ML estimates for materials that may not exist (not calculations):

When C11H12NO5As [P21] is calculated with ML-DFT-r2SCAN, the r2SCAN band gap before spin-orbit correction is 3.91 eV. When RaAg$_{6}$O$_{4}$ [Pnna] is calculated with ML-DFT-r2SCAN, the r2SCAN band gap before spin-orbit correction is 1.27 eV.